{"compound": "amorphous Sb49Ge4Se47", "method": "ML-r²SCAN+rVV10", "remark": "a learned potential made the glass", "mean coordination": 2.7}